At the ML-r²SCAN level, trigonal Ni12 W11 (P321, no. 150) shows an elastic constant C13 of 188 GPa. According to ML-r²SCAN+rVV10, hexagonal Mo1 Re3 S6 Se2 (P-6m2, no. 187) has an elastic constant C13 of 11 GPa.